{"compound": "Sc₂GeO₅", "space_group": "C2/c, no. 15", "method": "ML-GW (G₀W₀@HSE06)", "predicted bandgap energy [eV]": 7.5}
{"compound": "ZnIn₂SiN₄", "space_group": "Pmn2₁, no. 31", "system": "at 300 kelvin", "method": "ML-r²SCAN", "isotope-pure lattice thermal conductivity (LTC) [W/m-K]": 31}